Q: What does ML-r2SCAN+rVV10 give for YPSe3Te in P-1 (remark: without LO-TO splitting)?
A: The highest optical phonon frequency at Γ is 450 cm^-1.

Q: What does ML-r²SCAN give for Rb$_{3}$Am(AsO$_{4}$)$_{2}$ in P$\bar{3}$m1, No. 164?
A: The effective hole mass is 17.2 mₑ.

Q: What does an ML model of the study of a defect (r2SCAN+rVV10, against HSE06's band edges) give for Cr on the Ag site (Cr$_{Ag}$) in Ag$_{3}$InGa$_{2}$Se$_{6}$ in I$\bar{4}$, No. 82 (remark: further charges may be stable)?
A: The formation energy of the defect with the Fermi level at mid-gap, under growth conditions that favour it is 1.17 eV.

Task: estimate the ML-r²SCAN result for ZrTiCo$_{2}$Sb$_{2}$ in Pm, No. 6.
Answer: effective hole mass 1.43 mₑ

Q: What does ML-r2SCAN+rVV10 give for P6/mmm FeSn(0001) on R3m Sb2TeSe2(0001) (remark: this method failed a lab check)?
A: The work of separation W$_{sep}$ is 0.95 J/m2.

Q: What does ML-r2SCAN+rVV10 with HSE06 band edges give for monolayer SnS2 on HfSiS (remark: this method failed a lab check)?
A: The electron injection barrier is 0.25 eV.

Task: estimate the ML-r²SCAN result for an YB$_{2}$ contact on CdSe(10$\bar{1}$0).
Answer: interfacial energy -0.18 J/m2

Task: estimate the ML-RPBE result for the (001) surface of Pr2Si2S7 in P21/c.
Answer: H adsorption energy (RPBE) 1.24 eV

Q: What does ML-r²SCAN give for melt-quenched amorphous Al$_{2}$O$_{3}$-SrO (39.9 mol% Al$_{2}$O$_{3}$, balance SrO) (remark: a learned potential made the glass)?
A: The static relative permittivity is 10.3.

Task: estimate the ML-r²SCAN result for Y$_{2}$Sc$_{3}$N$_{5}$ in C2/m, No. 12 (300 K).
Answer: isotopically pure lattice thermal conductivity 9.6 W/m·K

Q: What does ML-r²SCAN give for CdSi$_{2}$O$_{5}$ in P$\bar{1}$, No. 2?
A: The ε(0) is 8.9.

Task: estimate the ML-r2SCAN+rVV10 with HSE06 band edges result for Os(0001) on a NaF(110) substrate.
Answer: electron injection barrier 3.76 eV